Machine-learning estimates, not calculations

compound  symmetry  system  functional  remark  result
fluorite CaF2  -  C_Ca-Mo_Ca pair  ML-estimated HSE06  -  binding energy (attraction positive) for C_Ca(0) + Mo_Ca(+1) → C_Ca–Mo_Ca(+1) 1.19 eV
rock-salt MgO  -  one C atom in place of a host O atom and Al on the Mg sublattice on neighbouring sites  ML-estimated HSE06  shallow levels aren't counted  transition level for +5/+3 relative to the VBM 1.28 eV
silicon  -  Pd on Si's site next to interstitial Mn  ML-HSE06  -  binding energy of the pair in charge state 0 1.46 eV
zinc-blende AlAs  -  Ga_As-Te_As pair  ML-HSE06  shallow levels aren't counted  transition level below conduction band (+1/0) 1.56 eV
zinc-blende ZnSe  F-43m  Ca on Zn's site next to P on Se's site  ML-HSE06  -  energy gain upon Ca_Zn(0) + P_Se(0) → Ca_Zn–P_Se(0) 0.28 eV
WS2  P63/mmc  interstitial arsenic diffusion, bulk 2H, charge -1  estimated r2SCAN  -  migration energy 0.99 eV
theta-Al2O3  C2/m  Ni on Al's site next to interstitial Cr  estimated HSE06  shallow levels aren't counted  0/-1 thermodynamic level (from VBM) 4.86 eV
monoclinic HfO2  P21/c  Cd on Hf's site next to interstitial Cu  ML-predicted HSE06  shallow levels aren't counted  location of ε(0/-1) above the valence band edge 3.05 eV